At the ML-r²SCAN+U level, Ce2 Ge1 O4 Te1 (#22) shows an elastic modulus c44 of 36.7 GPa.
According to ML-DFT-r2SCAN, Au3 Ga1 In2 Pd8 Sn2 (#225) has an elastic modulus c44 of 42.5 GPa.
According to ML-DFT-r2SCAN, Al5 Ca1 Pd1 (#123) has an elastic modulus c44 of 59.1 GPa.
According to ML-DFT-r2SCAN, Mg2ZnTeS2 (Cmc21) has an elastic modulus c44 of 19.8 GPa.